Neural-network predictions for known or invented materials (not simulated directly):

With ML-r2SCAN with HSE06 band edges, we obtain for the Bi_Si defect in orthorhombic Bi2SiO5 [Cmc2_1, No. 36] (remark: further charges may be stable) a transition level ε(0/1-) measured from the VBM of 1.27 eV.
With ML-DFT (r2SCAN), we obtain for Ti2Tl8ReAgO12 [Cmcm] a me* of 1.12 mₑ.
With ML-RPBE, we obtain for Zn2Co2In(01-15) surface [R-3m, No. 166] an E_ads(H) from RPBE of -0.31 eV.
Calculations on the W_As defect in Sr3AlAs3 [Cmce, No. 64] with ML-hybrid DFT (HSE06) (remark: further charges may be stable) yield a transition level ε(1+/0) measured from the VBM of 0.50 eV.
With ML-r2SCANh, we obtain for NdInTe2 [P3m1, No. 156] an ε(0) of 23.0.
Calculations on MgRhY3 [Amm2, No. 38] with ML-r2SCAN+rVV10 yield a plasma frequency ωp of 2.32 eV.
Calculations on Ga2Te5(101) [I4/m] covered by TaSi2(0001) [P6_422] with ML-r2SCAN+rVV10 (remark: this method failed a lab check) yield a work of separation of 1.56 J/m^2.
Calculations on ZnYGaS4 [R3m, No. 160] with an ML model of an optimally tuned hybrid with spin-orbit coupling yield an estimated electronic band gap of 2.09 eV.
Calculations on amorphous B57Si22In21 at 2.970 g/cm³ with ML-DFT (r2SCAN) (remark: a learned potential made the glass) yield a zero-frequency dielectric constant of 21.5.
Calculations on Mg2VI6 [C2/m] with ML-r2SCAN+rVV10 yield a me* of 2.21 mₑ.
Calculations on Zn4BiAsSe4(0001) surface [R3m, No. 160] with ML-r2SCAN+rVV10 yield an E_vac − E_VBM of 4.80 eV.
Calculations on the (010) surface of SiBrI [Cmcm] with ML-r2SCAN+rVV10 yield a specific surface energy of 0.08 J/m^2.
Calculations on glassy cobalt-iron-boron (62 at.% Co, 23 at.% Fe and 15 at.% B) with ML-DFT (r2SCAN) (remark: a learned potential made the glass) yield a formation energy of 0.04 eV per atom.
With ML-DFT (r2SCAN), we obtain for CaPt3Ga2(100) surface [C2/m, No. 12] a specific surface energy of 1.16 J/m^2.
Calculations on Ca2Mg4MoWO12 [Cm] with ML-DFT (r2SCAN) (remark: without LO-TO splitting) yield a top zone-centre optical mode of 852 cm^-1.
With ML-r2SCAN+rVV10 with HSE06 band edges, we obtain for the TiN(001)–LaGaO3(100) interface an n-type Schottky barrier of 1.27 eV.
Calculations on indium-antimony-sulfur glass (21 at.% In, 11 at.% Sb and 68 at.% S) with ML-DFT (r2SCAN) (remark: a learned potential made the glass) yield a zero-frequency dielectric constant of 16.2.
Calculations on Ba3Rh on amorphous ZrO2 with ML-DFT (r2SCAN) (remark: a learned potential made the glass; this method failed a lab check) yield an effective work function of 3.53 eV.
Calculations on Pt2Si deposited on AlAs(110) with ML-DFT (r2SCAN) yield a specific interface energy γi of 0.67 J/m^2.
Calculations on a-Al2O3 with a crystalline Nb3HfC4 overlayer, with 2 O/nm² at the interface with ML-DFT (r2SCAN) (remark: a learned potential made the glass) yield an unrelaxed work of adhesion of 2.76 J/m^2.
With ML-r2SCAN+rVV10 with HSE06 band edges, we obtain for P4/mmm CoPt(100) on P63mc InN(10-10) (remark: this method failed a lab check) an n-type Schottky barrier of -0.58 eV.
Calculations on the Na(110)–B-terminated Mo2B(001) interface with ML-r2SCAN+rVV10 (remark: this method failed a lab check) yield a work of separation of 1.48 J/m^2.
Calculations on monolayer HfSe2 on Zn(0001) with ML-r2SCAN+rVV10 with HSE06 band edges (remark: this method failed a lab check) yield an n-type Schottky barrier of 0.22 eV.
With ML-DFT (r2SCAN), we obtain for a-Al2O3 with a MnTa overlayer (remark: a learned potential made the glass; this method failed a lab check) an effective work function of 3.94 eV.